Values estimated by a neural network for known or invented materials

With ML-optB86b-vdW, we obtain for tetragonal Tl3Cu2Br6 [I4/mmm] an E_f of -0.56 eV/atom. With ML-r²SCAN, we obtain for V2FeIr [P4/mbm] an E_f of -0.31 eV/atom. With ML-r2SCAN+rVV10, we obtain for orthorhombic VWTe4 [Pmn21] an E_f of -0.25 eV/atom. With ML-r2SCAN+rVV10, we obtain for orthorhombic Sr2Au2Sb [Immm] an E_f of -0.88 eV/atom. Calculations on monoclinic C15H18Br3FO3 [C2] with ML-r2SCAN+rVV10 yield an E_f of -0.23 eV/atom. Calculations on monoclinic TlZn2N2O2F7 [C2/m] with ML-HSE06+D3 yield an E_f of -1.59 eV/atom. With ML-HSEsol, we obtain for tetragonal CdTl4Cl4Br2 [P4/mnc] an E_f of -1.07 eV/atom. With ML-r2SCAN+rVV10, we obtain for monoclinic C22H17N [P21] an E_f of 0.04 eV/atom. Calculations on tetragonal Sc3Ga2 [I4/mcm] with ML-r²SCAN yield an E_f of -0.61 eV/atom. Calculations on monoclinic BaCd3S4 [P2/c] with ML-r²SCAN yield an E_f of -1.14 eV/atom. With ML-r²SCAN, we obtain for AlCoNi2 [I-4m2] an E_f of -0.28 eV/atom. Calculations on rhombohedral TaNbGe2As6 [R-3m] with ML-r2SCAN+rVV10 yield an E_f of -0.22 eV/atom. Calculations on tetragonal NdRuSi [P4/nmm] with ML-r²SCAN yield an E_f of -0.83 eV/atom. Calculations on triclinic Mn3O4F2 [P-1] with ML-r2SCAN+U yield an E_f of -2.17 eV/atom. With ML-r2SCAN+U, we obtain for orthorhombic HgBiF5 [Pnma] an E_f of -2.19 eV/atom. Calculations on Ba2Ni3O9 [P-62c] with ML-r²SCAN yield an E_f of -1.45 eV/atom. Calculations on orthorhombic LuV8Fe3O20 [Cmcm] with ML-r²SCAN yield an E_f of -2.52 eV/atom. Calculations on orthorhombic Sr2Y2Mg3N6 [Fmmm] with ML-r²SCAN yield an E_f of -1.02 eV/atom. With ML-r2SCAN+rVV10, we obtain for triclinic PdSe2Br2 [P-1] an E_f of -0.30 eV/atom. With ML-r²SCAN, we obtain for hexagonal ThMg26B54 [P6/mmm] an E_f of -0.16 eV/atom. With ML-r²SCAN, we obtain for monoclinic Na3AgF7 [Cm] an E_f of -2.08 eV/atom. With ML-r²SCAN, we obtain for cubic MgPt31 [Pm-3m] an E_f of -0.07 eV/atom. Calculations on triclinic Rb2YbIn19O31 [P1] with ML-r²SCAN yield an E_f of -1.88 eV/atom. Calculations on monoclinic LiSr3AlSb2Se2 [P2/m] with ML-r2SCANh yield an E_f of -1.55 eV/atom. Calculations on monoclinic Hf3Zr3ScAlN10 [P21/m] with ML-r²SCAN yield an E_f of -1.80 eV/atom. Calculations on NaYCdTe3 [Cmcm] with ML-r2SCAN+rVV10 yield an E_f of -1.15 eV/atom. Calculations on Zr3Zn4CoAg4Pd4 [F-43m] with ML-r²SCAN yield an E_f of -0.35 eV/atom. Calculations on trigonal Ta3FeIn2B [P3m1] with ML-r²SCAN yield an E_f of -0.14 eV/atom. With ML-r²SCAN, we obtain for orthorhombic TmPd7Al5 [Imm2] an E_f of -0.88 eV/atom. Calculations on tetragonal Ba8Bi5Se [I-4] with ML-r2SCAN+rVV10 yield an E_f of -1.34 eV/atom. With ML-r²SCAN, we obtain for tetragonal BaSr3Mg4 [P4/mmm] an E_f of -0.04 eV/atom. With ML-r2SCAN+rVV10, we obtain for Ti3GeTe6 [R-3] an E_f of -0.65 eV/atom.